Approximate values from a learned model for possibly hypothetical materials:

At the ML-r²SCAN+rVV10, against HSE06's band edges level, Sn replacing As in arsenic(II) sulfide (P21/c) shows a defect's deepest level, from the nearer band edge of 1.01 eV.